Surrogate-model predictions for known or invented materials (not simulated directly).

ML-DFT-r2SCAN run on ZnCN2 in P63/mmc, (10-10) surface, from the bulk band edges finished: ionization potential = 5.81 eV
ML-DFT-HSE06 run on CdSiSb2 in No. 122, (1 0 1) slab, from the bulk band edges finished: ionization potential = 4.43 eV